# Surrogate-model predictions for possibly hypothetical materials (not calculations)

At the ML model of a dielectric-dependent hybrid + spin-orbit coupling level, PbZr0.75Ti0.25O3/SrZr0.75Ti0.25O3 on BiLuO3(001) (remark: this method failed a lab check) shows a hole barrier from the first layer into the second of 1.01 eV. According to ML-r2SCAN+rVV10, a (11-1)-oriented GdRuO4 surface [C2/c] (from the bulk band edges) has an ionization potential of 5.67 eV. According to ML-r2SCAN with HSE06 band edges, a vacant Mn site (VMn) in Sr2MnO3 [Pnma] (remark: further charges may be stable) has a transition level above valence band (0/-1) of 1.08 eV. According to ML-DFT-HSE06, O incorporated on the P sublattice (OP) in InP [P63mc] (remark: further charges may be stable) has a transition level above valence band (+1/0) of 1.13 eV. At the ML-DFT-r2SCAN level, a (110)-oriented LaCu4Ru surface [Cmmm] shows a work function of 3.02 eV. At the ML-HSE06 + spin-orbit coupling level, In0.1875Ga0.8125As/In0.625Al0.375P on GaAs(001) (remark: this method failed a lab check) shows a hole barrier from the first layer into the second of 0.69 eV. At the ML-DFT-r2SCAN level, the (010) surface of Y2Ge2O7 [P21/c] shows a surface energy of 1.07 J/m². At the ML-DFT-r2SCAN level, the (10-1) surface of Sr6Y2PuO12 [P21/c] shows a surface energy of 0.93 J/m².